Properties predicted by machine learning for real and hypothetical materials (not calculations).

compound & theory & remark & result \\
\hline
amorphous Sr74Hf26 oxide & ML-r2SCAN with HSE06's shift & a learned potential made the glass; this method failed a lab check & estimated optical band gap (Tauc) 4.55 eV \\
Rh2Sn contact to Cd2SeTe (001) & ML-r2SCAN meta-GGA & - & interfacial energy γ 0.75 J/m^2 \\